Calculated results with some random noise added

monoclinic Ga2O3, Ca at a Ga site paired with a Ge_Ga substitution / approximate HSE06 / depth of the +1/0 level below the CBM: 3.95 eV
baddeleyite (ZrO2), C on the O site beside an Al_Zr substitution / approximate HSE06 / neutral binding energy: 2.86 eV
c-Si, Cl at an interstitial site in the first coordination shell of substitutional Ge on the Si site / approximate HSE06 (remark: at or just beyond a band edge in HSE06) / location of ε(0/-1) above the valence band edge: 1.14 eV
m-HfO2, S on O's site next to S on O's site / approximate HSE06 (remark: a level of S_O–S_O may be missing) / binding energy of the complex formed via S_O(+2) + S_O(+2) → S_O–S_O(+4): 0.43 eV
4H-SiC [P63mc], S_C-V_Si complex / approximate HSE06 (remark: S_C–v_Si can rearrange into a lower defect; v_Si can rearrange into a lower defect) / binding energy of the -2 complex: 6.33 eV
α-Al2O3, N at an O site next to a missing Al atom / approximate HSE06 (remark: N_O–v_Al(+2) can rearrange into a lower defect; N_O–v_Al can rearrange into a lower defect; v_Al can rearrange into a lower defect) / energy released by the reaction N_O(+2) + v_Al(0) → N_O–v_Al(+2): 5.83 eV
α-quartz SiO2, Hf_Si-Cu_i complex / approximate HSE06 / E(+2/+1) − E_VBM: 1.87 eV
Hf0.5Zr0.5O2 in hafnia's polar orthorhombic form, with Hf and Zr in alternate (001) planes, one C atom in place of a host O atom with C at a site normally held by O as its nearest neighbour / approximate HSE06 (remark: the host may rearrange around C_O–C_O(+8); C_O–C_O(+8) may not be converged; the host may rearrange around C_O–C_O(+6); C_O–C_O(+6) may not be converged; a level of C_O–C_O may be missing) / +8/+6 level relative to the VBM: 1.63 eV
alpha-quartz GeO2, Y atom occupying a Ge site paired with an extra, interstitial H atom / approximate HSE06 (remark: Y_Ge can rearrange into a lower defect) / complex binding energy for total charge 0: 1.77 eV
wurtzite AlN [P63mc], B on Al's site next to Si on Al's site / approximate HSE06 / +2/+1 charge-state transition energy above the VBM: 0.41 eV
rhombohedral LaAlO3, complex of a single Hf atom replacing Al and Hf at a site normally held by Al at nearest-neighbour separation / approximate HSE06 / charge-conserving binding energy for Hf_Al(+1) + Hf_Al(+1) → Hf_Al–Hf_Al(+2): -0.57 eV
rock-salt MgO, Na on the Mg sublattice and the H_i defect on neighbouring sites / approximate HSE06 / binding energy for all-neutral constituents: 6.12 eV
cuprite (Cu2O), complex of a Zn atom occupying a Cu site and interstitial H / approximate HSE06 / E_B (neutral): 1.42 eV